Formula; Method; Remark; Mass density (ρ) [g/cm^3]
glassy Si₀.₆₄P₀.₂₁B₀.₁₅O₂.₀₃; ML-r²SCAN+rVV10; a learned potential made the glass; 2.23